Surrogate-model predictions

{"compound": "film of body-centered cubic W(100) on tetragonal Ta2Si(211)", "method": "surrogate r2SCAN+rVV10", "work of separation [J/m²]": 5.19}
{"compound": "Cmce Ga(001) on P63/mmc LiO(10-10)", "method": "surrogate r2SCAN+rVV10", "remark": "this method failed a lab check: work of separation", "work of separation [J/m²]": 0.48}
{"compound": "film of orthorhombic CaAg(010) on rhombohedral Sr2NBr(10-11)", "method": "surrogate r2SCAN+rVV10", "remark": "this method failed a lab check: work of separation", "work of separation [J/m²]": 0.44}
{"compound": "film of monoclinic XeF4(10-2) on cubic BaO(100)", "method": "surrogate r2SCAN+rVV10", "work of separation [J/m²]": 1}
{"compound": "film of cubic antiperovskite Ca3PN(100) on cubic InSb(100)", "method": "surrogate r2SCAN+rVV10", "work of separation [J/m²]": 1.17}
{"compound": "film of bct In(101) on palmierite-type Ba3V2O8(01-15)", "method": "surrogate r2SCAN+rVV10", "remark": "this method failed a lab check: work of separation", "work of separation [J/m²]": 0.61}
{"compound": "film of orthorhombic ZrTe5(010) on CrSi2-type NbGe2(10-11)", "method": "surrogate r2SCAN+rVV10", "work of separation [J/m²]": 1.01}
{"compound": "film of rhombohedral CuInO2(01-12) on cubic GaSb(110)", "method": "surrogate r2SCAN+rVV10", "work of separation [J/m²]": 0.95}
{"compound": "film of face-centered cubic Al(110) on tetragonal Zr3Te(100)", "method": "surrogate r2SCAN+rVV10", "work of separation [J/m²]": 2.74}
{"compound": "film of cubic Nb3Sn(110) on fcc Cu(110)", "method": "surrogate r2SCAN+rVV10", "work of separation [J/m²]": 3.75}
{"compound": "Rh(001) on Mo2B(101) (CuAl2 structure)", "method": "surrogate r2SCAN+rVV10", "remark": "this method has passed no lab check, and failed one on pairs that react", "work of separation [J/m²]": 5.65}
{"compound": "Fm-3m Ag(110) on P63/mmc V2GaC(0001)", "method": "surrogate r2SCAN+rVV10", "work of separation [J/m²]": 2.95}